Within ML-HSE06 hybrid DFT, the point defect Zr$_{\mathrm{Mg}}$ in CuMgTaO$_4$ (Cmcm) (remark: further charges may be stable) is found to have a transition level above valence band (0/-1) of 2.7 eV.

Within ML-r²SCAN with HSE06 band edges, the point defect Ge$_{\mathrm{P}}$ in chalcopyrite BeSnP$_2$ (remark: further charges may be stable) is found to have a transition level above valence band (0/-1) of 0.6 eV.

S vacancy in BPS4 (I-4) was studied in ML-DD-RSH-CAM (remark: further charges may be stable), where its transition level above valence band (0/-1) equals 3.0 eV.

Within ML-HSE06 hybrid DFT, N on Se's site in CdAlAsSe (R3m) (remark: further charges may be stable) is found to have a transition level above valence band (0/-1) of 0.1 eV.

Within ML-r²SCAN with HSE06 band edges, the point defect B$_{\mathrm{Si}}$ in Cu$_2$ZnSiSe$_2$S$_2$ (C2) (remark: further charges may be stable) is found to have a transition level above valence band (0/-1) of 0.1 eV.

Within ML-r²SCAN with HSE06 band edges, the point defect C$_{\mathrm{As}}$ in Ba$_3$(FeO$_3$)As (P6$_3$/mmc) (remark: further charges may be stable) is found to have a transition level above valence band (0/-1) of 1.1 eV.

Within ML-r²SCAN+rVV10 with HSE06 band edges, a substitutional vanadium impurity at the sulfur site in Ag$_3$NbS$_4$ (P$\bar{4}$3m) (remark: further charges may be stable) is found to have a transition level above valence band (0/-1) of 1.7 eV.

The point defect Zn$_{\mathrm{Sn}}$ in Al$_4$SnO$_7$ (Pmn2$_1$) was studied in ML-r²SCAN with HSE06 band edges (remark: further charges may be stable), where its transition level above valence band (0/-1) equals 4.4 eV.

Within ML-r²SCAN with HSE06 band edges, Pb on Bi's site in Bi2O3 (Pccn) (remark: further charges may be stable) is found to have a transition level above valence band (0/-1) of 0.8 eV.

The point defect N$_{\mathrm{O}}$ in aluminium tantalate (AlTaO$_4$) (I4$_1$md) was studied in ML-r²SCAN with HSE06 band edges (remark: further charges may be stable), where its transition level above valence band (0/-1) equals 1.6 eV.

Within ML-r²SCAN with HSE06 band edges, the point defect v$_{\mathrm{Ga}}$ in MgGa$_2$F$_6$ (C2/c) (remark: further charges may be stable) is found to have a transition level above valence band (0/-1) of 2.3 eV.

The point defect Ni$_{\mathrm{Li}}$ in FrLi$_2$P (Pmmn) was studied in ML-r²SCAN+rVV10 with HSE06 band edges (remark: further charges may be stable), where its transition level above valence band (0/-1) equals 1.3 eV.

The point defect Al$_{\mathrm{Ge}}$ in Ga$_2$GeSe (I$\bar{4}$2d) was studied in ML-HSE06 hybrid DFT (remark: further charges may be stable), where its transition level above valence band (0/-1) equals 0.1 eV.

The point defect Li$_{\mathrm{Sc}}$ in CuScSe$_2$ (C2/m) was studied in ML-DD-RSH-CAM (remark: further charges may be stable), where its transition level above valence band (0/-1) equals 0.0 eV.

Within ML-r²SCAN with HSE06 band edges, O vacancy in Sc4Al2O9 (P-3c1) (remark: further charges may be stable) is found to have a transition level above valence band (0/-1) of 5.7 eV.

The point defect C$_{\mathrm{O}}$ in CaGaO(BO$_3$) (Ccc2) was studied in ML-HSE06 hybrid DFT (remark: further charges may be stable), where its transition level above valence band (0/-1) equals 3.9 eV.

Within ML-HSE06 hybrid DFT, the point defect v$_{\mathrm{F}}$ in RaZnF$_4$ (Cmc2$_1$) (remark: further charges may be stable) is found to have a transition level above valence band (0/-1) of 5.6 eV.

Within ML-HSE06 hybrid DFT, Y on Nb's site in KY2NbO6 (P-1) (remark: further charges may be stable) is found to have a transition level above valence band (0/-1) of 1.0 eV.

The point defect S$_{\mathrm{Cl}}$ in TmOCl (P4/nmm) was studied in ML-r²SCAN with HSE06 band edges (remark: further charges may be stable; 4f levels left out), where its transition level above valence band (0/-1) equals 2.1 eV.

The point defect v$_{\mathrm{Te}}$ in KNaCdTe$_2$ (Cmc2$_1$) was studied in ML-DD-RSH-CAM (remark: further charges may be stable), where its transition level above valence band (0/-1) equals 2.5 eV.

Within ML-DD-RSH-CAM, the point defect N$_{\mathrm{Se}}$ in CuGaTeSe (Cc) (remark: further charges may be stable) is found to have a transition level above valence band (0/-1) of 0.1 eV.

Within ML-DD-RSH-CAM, the point defect Cu$_{\mathrm{Sr}}$ in Sr$_2$OSe (P4/nmm) (remark: further charges may be stable) is found to have a transition level above valence band (0/-1) of 2.2 eV.

Within ML-r²SCAN with HSE06 band edges, the point defect S$_{\mathrm{P}}$ in InPS$_4$ (I$\bar{4}$) (remark: further charges may be stable) is found to have a transition level above valence band (0/-1) of 1.7 eV.